Predictions of a model fitted to DFT for possibly hypothetical materials

- Cu3PaTe4 (space group P-43m, #215): ML-r2SCAN meta-GGA ε_∞ 10.5
- AgIn2LiSe4 (space group I-4, #82): ML-r2SCAN meta-GGA ε_∞ (r2SCAN) 6.53
- Ga2O7P2 (space group Pnnm, #58): ML-HSE06 hybrid DFT ε_∞ 2.86
- RbC2AsH6O2 (space group C2/c, #15): ML-HSE06 hybrid DFT ε_∞ 2.41
- Ca5O14Sc6 (space group Cmc21, #36): ML-HSE06 hybrid DFT ε_∞ 3.74
- Br2Er3I3K2Te3 (space group Pmmn, #59): ML-r2SCAN and r2SCAN+rVV10 ε_∞ 4.43
- FeLa2N6SiY2 (space group Pnma, #62): ML-r2SCAN meta-GGA ε_∞ (r2SCAN) 8.2
- CsCrO3Br (space group P21/c): ML-HSE06 hybrid DFT ε_∞ 2.68
- As3PRh3S3TaTe (space group P1, #1): ML-r2SCAN and r2SCAN+rVV10 ε_∞ 17.6
- AlPaS4 (space group I41/amd, #141): ML-r2SCAN and r2SCAN+rVV10 ε_∞ 8.6
- Mg2SeS (space group P-4m2): ML-r2SCANh ε_∞ 3.95
- FeO6Si2V (space group C2/c, #15): ML-HSE06 hybrid DFT ε_∞ 3.29
- BaCrCuS3 (space group Cmcm, #63): ML-r2SCAN meta-GGA ε_∞ (r2SCAN) 8.8
- Cs2F2HgI2 (space group I4/mmm, #139): ML-r2SCAN meta-GGA ε_∞ 3.35
- Cd2S2TeZn (space group Pnnm, #58): ML-HSE06 hybrid DFT ε_∞ 5.95
- LiSr3As2H (space group Pnma): ML-HSE06 hybrid DFT ε_∞ 6.78
- Cs3Se2TaTe2 (space group P-1, #2): ML-HSEsol ε_∞ 3.90
- zinc pyroarsenate (Zn2As2O7) (space group C2/m, #12): ML-r2SCAN meta-GGA ε_∞ 3.55
- Ba2HInO9V2 (space group P21/m, #11): ML-HSE06 hybrid DFT ε_∞ 3.38
- IrMg2O5 (space group Pnma, #62): ML-r2SCAN and HSE06 ε_∞ 6.72
- Mg5Sb4Zn (space group P31c, #159): ML-r2SCAN meta-GGA ε_∞ 12.9
- EuHoNaS3 (space group Cmcm, #63): ML-HSE06 hybrid DFT ε_∞ 5.05
- silver thiophosphate (Ag3PS4) (space group Pmn21, #31): ML-r2SCAN meta-GGA ε_∞ (r2SCAN) 6.38
- Hf7N7O24PTa8Zr (space group P21, #4): ML-r2SCANh ε_∞ 5.85
- AlCu3Lu2O6 (space group I212121, #24): ML-r2SCAN meta-GGA ε_∞ (r2SCAN) 4.87
- AsLiS4Zn (space group I-4, #82): ML-r2SCAN meta-GGA ε_∞ 4.96
- Al7As7O30Sr (space group P-1, #2): ML-r2SCAN meta-GGA ε_∞ 2.94
- CaCoO7P2 (space group P-1, #2): ML-HSE06 hybrid DFT ε_∞ 2.84
- HgTe2Zn (space group P3m1, #156): ML-HSE06 hybrid DFT ε_∞ 9.1
- Li11ZnMo6O24 (space group P1): ML-r2SCAN meta-GGA ε_∞ (r2SCAN) 3.23
- Cd3Mg2S4Te (space group P1, #1): ML-r2SCAN meta-GGA ε_∞ (r2SCAN) 5.10
- BiCs5HfO3 (space group P21/m, #11): ML-r2SCAN+U and HSE06 ε_∞ 4.05